All values below are estimates from a machine-learned model of what the named method would give, not calculations or measurements. Some random noise has been added.

The predicted defect-pair binding energy for the Cl_i defect in the first coordination shell of substitutional F on the O site in Al2O3 (R-3c) (remark: all defects neutral), using ML-predicted HSE06, is 6.2 eV.
Method: ML-predicted HSE06; property: association energy (energy released on pairing, with all species neutral); structure: an extra Au atom between lattice sites directly beside Se on the O sublattice in rutile GeO2; value: 0.3 eV.
Method: ML-predicted HSE06; property: association energy (energy released on pairing, with all species neutral); structure: the Ti-on-Ga substitution directly beside As substituting for Sb in GaSb (F-43m); value: 0.8 eV.
With the ML-predicted HSE06 functional, the neutral-state binding energy for the Mn interstitial and the W_i defect on neighbouring sites in wurtzite GaN works out to about 2.1 eV.
Checked the ML-predicted HSE06 pair binding energy (neutral charge states, negative if unbound) for S occupying one C site as a nearest neighbour of Sb occupying one C site in 4H-SiC and got about 0.3 eV.
Note on Al occupying one Mo site adjacent to a single Se atom replacing S in bulk 2H-MoS2: association energy (energy released on pairing, with all species neutral) with ML-predicted HSE06 is -0.01 eV.
What does ML-predicted HSE06 give for the neutral-state binding energy of Fe at a site normally held by Sc immediately neighbouring the Cl interstitial in bixbyite Sc2O3? 1.62 eV.
For a system consisting of the Au_La substitutional defect immediately neighbouring an extra Cu atom between lattice sites in La2O3 (P-3m1) (remark: all defects neutral), the ML-predicted HSE06 pairwise binding energy is 4.85 eV.
At the ML-predicted HSE06 level, the pairing energy (isolated neutral defects minus neutral pair, positive if bound) for an interstitial Na atom as a nearest neighbour of Bi on the O sublattice in SnO2 (P42/mnm) is 0.5 eV.
